README: all listed values are machine-learned estimates of what the stated method would give and should not be cited as calculations or measurements. Some random noise has been added.

With estimated HSE06, the association energy (energy released on pairing, with all species neutral) for α-Al2O3 with the Mo_Al substitutional defect sitting right next to one Be atom in place of a host Al atom is 2.45 eV.
Using estimated r2SCAN, we find that the relaxed work of separation (impurity left on the energetically preferred surface) for In(101)/baddeleyite-type ZrO2(111) with 6.1e14 S atoms per square centimetre between film and substrate (remark: not checked against measurements) is 0.5 J/m2.
Within estimated r2SCAN+rVV10, the relaxed separation energy per unit area for the interface between CoAl(110) and WSi-ended W5Si3(110) (W5Si3 structure) containing F impurities at 1.2e15 cm⁻² (remark: this method has passed no lab check, and failed one on pairs that react) comes to 0.94 J/m².
For the RuAl(110)/NiGe(011) (MnP structure) stack with 13.3 atoms/nm² of H between the layers (remark: this method has passed no lab check, and failed one on pairs that react), we find the estimated r2SCAN+rVV10 relaxed work of separation (impurity left on the energetically preferred surface) to be 1.7 J/m².
Q: What is the estimated r2SCAN+rVV10 separation energy per unit area (after relaxation, impurity kept on the side that minimizes the energy) for the Co(0001)-on-TiN(110) (rock salt structure) interface carrying O at 7.9 atoms per nm² (remark: this method has passed no lab check, and failed one on pairs that react)? A: 0.6 J/m2.
For the first-neighbour pair formed by an interstitial Ta atom and the Si-on-Ga substitution in GaP, we find the estimated HSE06 pairing energy (isolated neutral defects minus neutral pair, positive if bound) to be -0.13 eV.
Here the relaxed film-substrate work of separation for a film of Re(0001) on Pb-ended PbTiO3(100) (tetragonal perovskite structure) with S at a dose of 6.1e14 cm^-2 at the interface (remark: not checked against measurements) is given by estimated r2SCAN as 0.26 J/m².
The estimated r2SCAN result for the segregation energy (dopant energy at the best interface site minus that inside the semiconductor) of the Fe_i defect at the Si(110) face beneath a layer of La2Ni3 (relaxed from COD 1540869) (remark: an idealized interface) is about -1.9 eV.
Note on the Au(111)/B-ended W2B(001) (CuAl2 structure) junction incorporating Al impurities at 9.7e14 cm⁻² (remark: this method has passed no lab check, and failed one on pairs that react): relaxed work of adhesion with estimated r2SCAN+rVV10 is 3.2 J/m2.
Within the estimated r2SCAN approximation, the impurity-modified work of separation for RuAl(110) deposited over N at 4.9 atoms per nm² on CrB-type NbB(111) (remark: not checked against measurements) takes the value 3.3 J/m².
Turning to Ag(001) on PdCoO2(01-12) (delafossite structure) with 8.1e14 Mg atoms per square centimetre trapped beneath the film (remark: this method has passed no lab check, and failed one on pairs that react), the estimated r2SCAN+rVV10 relaxed adhesion energy (work per area to split the interface, minimized over which surface keeps the impurity) amounts to 2.1 J/m².
System: an interstitial Na atom at an interface site in the amorphous Hf2La2O7/Si(001) stack (remark: an idealized interface; a learned potential made the glass); functional: estimated r2SCAN; segregation energy (best interface site versus semiconductor bulk, negative values favour pile-up): -3.1 eV.
Turning to an extra W atom between lattice sites at the boundary between Ge(110) and a film of Ta (remark: an idealized interface), the estimated r2SCAN solute segregation energy (energy with the dopant at its preferred interface site less that with it in the semiconductor) amounts to about -3.6 eV.
Next is an interstitial Mn atom attached to a single Ga4V defect in germanium (remark: all defects neutral), where estimated HSE06 puts the interstitial trapping energy at 2.43 eV.
The entry for a single W interstitial and a single Ag interstitial on neighbouring sites in germanium records the estimated HSE06 binding energy (cost of moving the two defects far apart, all species neutral) as about 0.6 eV.
